Task: estimate the ML-r2SCAN result for melt-quenched amorphous germanium silicon aluminum strontium oxide (Si/(Ge+Si+Al+Sr) = 0.34, Al/(Ge+Si+Al+Sr) = 0.24, Sr/(Ge+Si+Al+Sr) = 0.03) (remark: a learned potential made the glass).
Answer: low-frequency dielectric constant 5.72

Task: estimate the ML-r2SCAN result for melt-quenched amorphous SiLaBON (22.8 at.% Si, 9.6 at.% La, 4.4 at.% B, 56.2 at.% O and 6.9 at.% N) (remark: a learned potential made the glass).
Answer: low-frequency dielectric constant 9.3

Task: estimate the ML-r2SCAN result for melt-quenched amorphous aluminum boron calcium zirconium oxide (B/(Al+B+Ca+Zr) = 0.18, Ca/(Al+B+Ca+Zr) = 0.13, Zr/(Al+B+Ca+Zr) = 0.11) (remark: a learned potential made the glass).
Answer: low-frequency dielectric constant 9.4

Task: estimate the ML-r2SCAN result for melt-quenched amorphous Se-S-As (22 at.% S and 13 at.% As, balance Se) (remark: a learned potential made the glass).
Answer: low-frequency dielectric constant 7.8